This document contains no calculations or measurements, only machine-learned estimates of what each named method would give. Some random noise has been added.

The ML-estimated r2SCAN data give the dopant segregation energy (positive if the dopant prefers the semiconductor interior to every interface site) for a single H interstitial at the plane of contact between BaGe and Si(111) (remark: an idealized interface) as about -1.8 eV.
For the Mg_Ge substitutional defect located at the Ge(111)/Os boundary (remark: an idealized interface), the segregation energy at the ML-estimated r2SCAN level of theory is -2.3 eV.
For a system consisting of an interstitial Ru atom located at the Si(001)/BaGe boundary (remark: an idealized interface), the ML-estimated r2SCAN solute segregation energy (energy with the dopant at its preferred interface site less that with it in the semiconductor) is -0.86 eV.
Within the ML-estimated r2SCAN approximation, the dopant segregation energy (best interface site relative to the semiconductor interior, negative if the interface is preferred) for the Ta_i defect at the buried interface of HfIr₃-covered Si(001) (remark: an idealized interface) takes the value -3.3 eV.
